ML-r2SCAN with HSE06's shift predicts that amorphous W54Zr30Al16 oxide (remark: a learned potential made the glass; this method failed a lab check) has an estimated Tauc gap of 4.23 eV.